A fitted model's guesses for known or invented materials:

With ML-r2SCAN meta-GGA, we obtain for a neutral La vacancy (VLa) in La<sub>2</sub>NiZrS<sub>6</sub> in P2<sub>1</sub>/c (La-rich) an energy of formation of 8.54 eV.